Approximate values: calculated results with some random noise added.

We consider Ru in the Ni matrix (T = 750 K), for which the approximate DFT-r2SCAN free energy of segregation to grain boundaries is about -0.1 eV.
Density functional theory with approximate DFT-r2SCAN puts the free energy of segregation to grain boundaries for Fe in the Ta matrix (T = 650 K) at -0.88 eV.
The short answer is that the approximate DFT-r2SCAN free energy of segregation to grain boundaries for Se in the Pt matrix (T = 750 K) is -0.7 eV.
We consider Ga in the Au matrix (T = 650 K), for which the approximate DFT-r2SCAN free energy of segregation to grain boundaries is -0.5 eV.
In this work, the free energy of segregation to grain boundaries for Pt-doped hcp-Co at 800 K at the approximate DFT-r2SCAN level is -0.17 eV.
Checked the approximate DFT-r2SCAN free energy of segregation to grain boundaries for Hf-doped hcp-Co at 600 K and got -0.6 eV.
Using approximate DFT-r2SCAN, we find that the free energy of segregation to grain boundaries for Tc in the Ni matrix (T = 650 K) is about -0.20 eV.
The approximate DFT-r2SCAN number for the free energy of segregation to grain boundaries of Au in the Pt matrix (T = 500 K) is about 0.0 eV.
Checked the approximate DFT-r2SCAN free energy of segregation to grain boundaries for Pb in the Ru matrix (T = 400 K) and got about -1.0 eV.
As for C in Ni at 650 K, the free energy of segregation to grain boundaries with approximate DFT-r2SCAN comes out at about -0.65 eV.
With approximate DFT-r2SCAN, the free energy of segregation to grain boundaries for F in the Al matrix (T = 800 K) is -1.0 eV.
The approximate DFT-r2SCAN functional places the free energy of segregation to grain boundaries for Br in the Pt matrix (T = 500 K) at about -1.0 eV.
Our approximate DFT-r2SCAN estimate of the free energy of segregation to grain boundaries for Br in the Ti matrix (T = 750 K) is -0.7 eV.
Method: approximate DFT-r2SCAN; property: free energy of segregation to grain boundaries; structure: P in the Ru matrix (T = 600 K); value: about -1.49 eV.
Using approximate DFT-r2SCAN, we find that the free energy of segregation to grain boundaries for Co in the Ta matrix (T = 750 K) is -1.23 eV.
The entry for Re in Au at 400 K records the approximate DFT-r2SCAN free energy of segregation to grain boundaries as 0.0 eV.
What does approximate DFT-r2SCAN give for the free energy of segregation to grain boundaries of H in Ag at 400 K? about -0.2 eV.
In the case of Bi in Ag at 500 K, the free energy of segregation to grain boundaries from approximate DFT-r2SCAN is -0.5 eV.
